Machine-learning estimates for possibly hypothetical materials

Crystal	Symmetry	Case	Functional	Remark	Result
Co3 Zn4	P-3m1, trigonal	neutral Zn-site vacancy, Zn-rich chemical potentials	ML-r2SCAN	-	E_form 0.94 eV
WRhPt4	Pmmm	-	ML-r2SCAN	-	Drude plasma frequency 5.20 eV
film of MoW on a-Al2O3	-	-	ML-r2SCAN	a learned potential made the glass	W_sep (unrelaxed) 2.34 J m-2
(10-17)-oriented Hg1 Mg4 Se4 Te1 surface	R-3m, rhombohedral	-	ML-r2SCAN	-	surface energy σ 0.34 J m-2
Al0.5625Ga0.4375N/Mg0.0625Zn0.9375O on ZnO(0001)	-	-	ML-HSE06 with spin–orbit coupling	this method failed a lab check	conduction-band edge of Mg0.0625Zn0.9375O above that of Al0.5625Ga0.4375N -0.90 eV
Ca4 N4 Ti1	P-1, triclinic	P-for-N substitution	ML-r2SCAN with HSE06 band edges	further charges may be stable	(0/+) CTL above the VBM 0.58 eV
In1 Na1 Se2	I-42d, tetragonal	-	ML-r2SCAN	-	bulk modulus B 27.1 GPa
H4 Mg1 Sr1	Cmc21, orthorhombic	-	ML-HSE06	-	predicted energy gap 3.89 eV
(11-20)-oriented Ta1 Ti2 V2 surface	R-3m, rhombohedral	-	ML-RPBE	-	DFT-RPBE adsorption energy E_ads of H -0.95 eV
Al0.25Ga0.75As0.125P0.875–Ga0.375Al0.625P heterointerface, coherently strained to (001)-oriented Al0.25Ga0.75P	-	-	ML-HSE06 with spin–orbit coupling	this method failed a lab check	conduction-band edge of Al0.625Ga0.375P above that of Al0.25Ga0.75As0.125P0.875 -0.24 eV
Cmc21 MoP2(111) on Pnma TaVO5(100)	-	-	ML-r2SCAN+rVV10 with HSE06 band edges	this method failed a lab check	n-type SBH 0.09 eV
As6 Ba3 Ce1 Th2	C2/m, monoclinic	-	ML-r2SCAN+rVV10	-	hole effective mass mh* 0.86 mₑ
glassy Hf0.67Al0.26Zr0.07O1.87	-	-	ML-r2SCAN	a learned potential made the glass	DC dielectric constant 17.1
amorphous SiO2/HfO2 with an oxide layer of 50% La and 50% V, at 10.9×10¹⁴ cations/cm²	-	-	ML-r2SCAN	a learned potential made the glass; this method failed a lab check; the HfO2 is largely crystalline	threshold voltage shift -0.386 V
GaAlS3	Ibam	-	ML-r2SCAN	-	ε∞ (r2SCAN) 4.79
Ba2BiSbO6 (01-12) (R-3) on top of CuInSe2 (110) (I-42d)	-	-	ML-r2SCAN+rVV10 with HSE06 band edges	-	valence-band edge of Ba2BiSbO6 above that of CuInSe2 -0.70 eV
Ca1 K1 O2	R-3m, rhombohedral	vacancy-mediated K self-diffusion, ion charge: 1, path: the easiest	ML-r2SCAN on a learned potential's paths	-	Em 0.54 eV
glassy Ta0.89Al0.08Zr0.03O2.405	-	-	ML-r2SCAN	a learned potential made the glass	DC dielectric constant 17.5
O8 P2 Rb1 Ta1	P-3, trigonal	-	ML-r2SCAN	-	static dielectric constant ε0 8.8
Al2 O4 V1	Cmcm, orthorhombic	-	ML-r2SCAN+U and HSE06	-	static dielectric constant ε0 10.2
Pt	Fm-3m	dilute Rh solute	ML-r2SCAN	-	solution energy relative to the elemental solute -0.20 eV
Al4 Ge2 Sr3	P-62m, hexagonal	-	ML-r2SCAN	-	Drude plasma frequency 3.37 eV
Se2 Te3 Y6 Zn1	P21/m, monoclinic	-	ML-HSE06	-	predicted energy gap 0.00 eV
Cl18 H1 K3 Sn1	Pn-3m, cubic	-	ML-r2SCAN+rVV10, without spin-orbit coupling, averaged at 300 K, over all directions	-	mean hole effective mass mh* 6.6 mₑ
P63/m Si3N4(11-20) on P63/mmc K3Sb(0001)	-	-	ML-r2SCAN+rVV10 with HSE06 band edges	-	valence-band edge of Si3N4 above that of K3Sb -1.99 eV
Pm-3m BaMoO3(110) on R3m RbIO3(11-20)	-	-	ML-r2SCAN+rVV10 with HSE06 band edges	this method failed a lab check	n-type SBH 0.64 eV
Ag1 Al1 Mg2 Te4	I-42m, tetragonal	neutral Ag-site vacancy, Ag-rich chemical potentials	ML-r2SCAN+rVV10	-	E_form 1.09 eV
glassy Ta0.3La0.25Si0.23Ti0.22O2.025	-	-	ML-r2SCAN	a learned potential made the glass	energy of formation (E_form) -3.16 eV per atom
O3 Rb2 Si1	P212121, orthorhombic	neutral Rb-site vacancy, Rb-rich chemical potentials	ML-r2SCAN	-	E_form 4.19 eV
Pt (111)/Fe2P-structured Pd2Si (11−21) interface	-	-	ML-r2SCAN+rVV10	this method failed a lab check	work of separation (WoS) 3.74 J m-2
KH (110) (Fm-3m) on top of CuGaSe2 (101) (I-42d), coincidence cell 2	-	-	ML-r2SCAN+rVV10 with HSE06 band edges	-	valence-band edge of KH above that of CuGaSe2 -1.20 eV
CdBeTe2	Pna21	-	ML-r2SCAN	-	static dielectric constant ε0 9.8